Surrogate-model predictions

surrogate r²SCAN+rVV10 gives Fm-3m CaF2(111) on P-6m2 GaSe(0001) a work of separation per unit area of 0.32 J m-2.
surrogate r²SCAN+rVV10 predicts that Pm-3m FeNi3(111) on Fm-3m ThP(100) has a work of separation per unit area of 2.94 J m-2.
surrogate r²SCAN+rVV10 predicts that Au (111) on a rock salt-type CaO (110) substrate (remark: this method failed a lab check: a work of adhesion's change between two substrates) has an interface separation energy of 1.12 J m-2.
surrogate r²SCAN+rVV10 gives VTc (100) on a TbHg (110) substrate a work of separation per unit area of 3.32 J m-2.
surrogate r²SCAN+rVV10 gives Cs2ZrCl6 (111) on a PbI2 (0001) [4H polytype] substrate a work of separation per unit area of 0.18 J m-2.
surrogate r²SCAN+rVV10 predicts that ThSe (100) on an Ag (111) substrate has a work of separation per unit area of 1.36 J m-2.
surrogate r²SCAN+rVV10 gives P63/mmc Ti2GaN(0001) on F-43m LiAlSi(110) (remark: this method failed a lab check: work of separation) a work of separation per unit area of 3.17 J m-2.
surrogate r²SCAN+rVV10 gives Pm-3m MgAg(110) on I-42d CuAlS2(101) (remark: this method failed a lab check: work of separation) a work of separation per unit area of 0.95 J m-2.
surrogate r²SCAN+rVV10 predicts that Cu (111) on a SnTe (110) substrate (remark: this method failed a lab check: work of separation) has a work of separation per unit area of 1.41 J m-2.
surrogate r²SCAN+rVV10 predicts that P6/mmm YSi2(10-10) on Pnma TlAgTe(100) (remark: this method failed a lab check: work of separation) has a work of separation per unit area of 0.63 J m-2.
surrogate r²SCAN+rVV10 predicts that TiRe (100) on a ZnGa2O4 (110) substrate (remark: this method failed a lab check: work of separation) has a work of separation per unit area of 2.41 J m-2.
surrogate r²SCAN+rVV10 gives TaRu (110) on a CdBr2 (0001) substrate (remark: this method failed a lab check: work of separation) a work of separation per unit area of 0.55 J m-2.
surrogate r²SCAN+rVV10 gives Li (110) on a rhombohedral trifluoride-type AlF3 (01−12) substrate (remark: this method failed a lab check: a work of adhesion's change between two substrates) an interface separation energy of 1.16 J m-2.
surrogate r²SCAN+rVV10 gives P42/mnm TiO2(110) on R-3m RbLuO2(0001) a work of separation per unit area of 0.58 J m-2.
surrogate r²SCAN+rVV10 predicts that P63/mcm Ta5N6(0001) on Pm-3m TmTl(110) has a work of separation per unit area of 2.47 J m-2.
surrogate r²SCAN+rVV10 predicts that Cu (111) on a Pd3S (111) substrate has a work of separation per unit area of 3.06 J m-2.